# Machine-learning estimates for known or invented materials (not simulated directly)

At the ML-r2SCAN+rVV10 level, a TiAlN2(110) [rock salt (100)]/BaSnO3(110) stack, fit 2 (remark: this method failed a lab check) shows a work of separation of 2.11 J/m². At the ML-r2SCAN+rVV10 level, a hexagonal NbN(10-12)/Cu2ZnSiTe4(001) stack (remark: this method failed a lab check) shows a work of separation of 2.48 J/m². At the ML-r2SCAN+rVV10 level, a NdCd(110)/Sr2Ta2O7(010) stack (remark: this method failed a lab check) shows a work of separation of 1.43 J/m². According to ML-r2SCAN+rVV10, Fm-3m Ag(100) on Cmce LaOS(201) (remark: this method failed a lab check) has a work of separation of 0.90 J/m². At the ML-r2SCAN+rVV10 level, I4mm Pb2ZrTiO6(110) [perovskite (100)] on I-42d CuInS2(101) (remark: this method failed a lab check) shows a work of separation of 0.83 J/m². At the ML-r2SCAN+rVV10 level, a PtAs2(100)/CuGaSe2(110) stack (remark: this method failed a lab check) shows a work of separation of 0.93 J/m². At the ML-r2SCAN+rVV10 level, Fm-3m Cu(111) on Immm Na2PtO2(001) (remark: this method failed a lab check) shows a work of separation of 0.72 J/m². According to ML-r2SCAN+rVV10, a TaB2(0001)/NdPO4(001) stack (remark: this method failed a lab check) has a work of separation of 1.29 J/m². At the ML-r2SCAN+rVV10 level, R-3m NaTlO2(10-11) on P63/mmc Be(0001) (remark: this method failed a lab check) shows a work of separation of 2.82 J/m². At the ML-r2SCAN+rVV10 level, a Nb(110)/Rb2S(111) stack (remark: this method failed a lab check) shows a work of separation of 0.52 J/m². According to ML-r2SCAN+rVV10, an Y2C(10-14)/Cu2HgGeS4(110) stack (remark: this method failed a lab check) has a work of separation of 2.72 J/m². According to ML-r2SCAN+rVV10, P-6m2 WC(10-10) on F-43m AlSb(110), fit 2 (remark: this method failed a lab check) has a work of separation of 1.89 J/m². According to ML-r2SCAN+rVV10, a Zr3Ge(110)/TiW(110) [bcc (110)] stack (remark: this method failed a lab check) has a work of separation of 4.13 J/m². At the ML-r2SCAN+rVV10 level, P4/mmm NbIr(101) on F-43m GaAs(110) (remark: this method failed a lab check) shows a work of separation of 2.45 J/m². At the ML-r2SCAN+rVV10 level, a LaZn(100)/ZrGeO4(001) stack (remark: this method failed a lab check) shows a work of separation of 2.26 J/m². According to ML-r2SCAN+rVV10, P-43m Cu3VSe4(110) on P63/mmc MoSe2(0001) (remark: this method failed a lab check) has a work of separation of 0.42 J/m². At the ML-r2SCAN+rVV10 level, a ScTaO4(010)/Si(100) stack (remark: this method failed a lab check) shows a work of separation of 1.06 J/m². At the ML-r2SCAN+rVV10 level, a Ta4N5(001)/LiCl(100) stack (remark: this method failed a lab check) shows a work of separation of 0.64 J/m². According to ML-r2SCAN+rVV10, a GaAs(110)/Ta(110) stack (remark: this method failed a lab check) has a work of separation of 2.93 J/m². According to ML-r2SCAN+rVV10, a TbHg(110)/Ta2O5(001) [P21/m] stack (remark: this method failed a lab check) has a work of separation of 2.17 J/m². At the ML-r2SCAN+rVV10 level, a SrHg(110)/CaNb2O6(010) stack (remark: this method failed a lab check) shows a work of separation of 1.14 J/m². At the ML-r2SCAN+rVV10 level, a Ba4As2O(001)/BaS(100) stack, fit 2 (remark: this method failed a lab check) shows a work of separation of 0.56 J/m². At the ML-r2SCAN+rVV10 level, a LaB6(111)/AlN(10-10) stack (remark: this method failed a lab check) shows a work of separation of 1.69 J/m². At the ML-r2SCAN+rVV10 level, P63/mmc Zr(0001) on Amm2 KNbO3(010), fit 2 (remark: this method failed a lab check) shows a work of separation of 2.41 J/m². According to ML-r2SCAN+rVV10, a KYS2(10-14)/TiC(100) stack (remark: this method failed a lab check) has a work of separation of 0.74 J/m². According to ML-r2SCAN+rVV10, an Ir2Si(100)/TiSi(210) stack, fit 2 (remark: this method failed a lab check) has a work of separation of 4.74 J/m². At the ML-r2SCAN+rVV10 level, P-6m2 InSe(0001) on Pm-3m Sr3BiN(110) (remark: this method failed a lab check) shows a work of separation of 0.55 J/m². According to ML-r2SCAN+rVV10, a GaAs(111)B/MgTi2O5(110) stack (remark: this method failed a lab check) has a work of separation of 0.72 J/m². At the ML-r2SCAN+rVV10 level, a Bi2Se3(0001)/Pt2Si(101) stack (remark: this method failed a lab check) shows a work of separation of 0.84 J/m². According to ML-r2SCAN+rVV10, P63/mmc Ti2AlN(0001) on Pa-3 ZnSe2(100) (remark: this method failed a lab check) has a work of separation of 4.12 J/m². At the ML-r2SCAN+rVV10 level, a PbS(100)/Ag3PS4(110) stack (remark: this method failed a lab check) shows a work of separation of 0.49 J/m². According to ML-r2SCAN+rVV10, a PtSi(101)/trigonal SiO2(01-11) stack (remark: this method failed a lab check) has a work of separation of 1.46 J/m².